| crystal | method | remark | mass density [g/cm^3] |
|---|---|---|---|
| amorphous Ba16Sb7Se77 | ML-r2SCAN+rVV10 | a learned potential made the glass | 4.82 |
| amorphous Ge39Nb61 | ML-r2SCAN+rVV10 | a learned potential made the glass | 7.72 |